# Approximate values from a learned model for known or invented materials (not first-principles results)

We ran ML-r²SCAN on Zr8C3Ni2N3 (P-3m1, No. 164) and found that its intraband plasma frequency is 2.63 eV.
When Mg2Be3Ge (Imma, No. 74) is calculated with ML-r²SCAN, the intraband plasma frequency is 5.62 eV.
We ran ML-r²SCAN on LaAg3Ni (I4mm) and found that its intraband plasma frequency is 3.79 eV.
We ran ML-r²SCAN on PtIr2Te6 (I-42d, No. 122) and found that its intraband plasma frequency is 2.55 eV.
We ran ML-r²SCAN on Ni9ZnIn2 (R3m, No. 160) and found that its intraband plasma frequency is 4.07 eV.
When LuHfSiAg (P4mm) is calculated with ML-r²SCAN, the intraband plasma frequency is 3.63 eV.
We ran ML-r²SCAN on La2Dy3Ru2 (C2/m, No. 12) and found that its intraband plasma frequency is 2.52 eV.
When W3GeSi5 (P-4m2) is calculated with ML-r²SCAN, the intraband plasma frequency is 2.43 eV.
We ran ML-r²SCAN, from the Fermi surface on BaHfZr2N4 (R-3m, No. 166) and found that its mean free-carrier plasma frequency ω_pl is 4.65 eV.
When Ca2LaAg2Al7 (R-3m, No. 166) is calculated with ML-r²SCAN, the intraband plasma frequency is 4.14 eV.
When TaPd2Cu2 (C2/m, No. 12) is calculated with ML-r²SCAN, the intraband plasma frequency is 3.96 eV.
We ran ML-r²SCAN on ScMn7Fe5 (Cm) and found that its intraband plasma frequency is 1.74 eV.